crystal, symmetry, case, functional, lattice thermal conductivity without isotope scattering [W/m-K]
K2Pd2V2OS7, P21, evaluated at temperature T = 300 K, ML-r²SCAN+U, 0.65